ML-r2SCAN+rVV10 with HSE06 band edges predicts that Sn substituting for Ge in BaGeSiS4 (P21/m) (remark: further charges may be stable) has a (1+/0) charge transition level above the VBM of 0.6 eV.
ML-GGA-PBEsol gives Hf3Ta4Nb8Co3 (P2/m) a B0 of 178 GPa.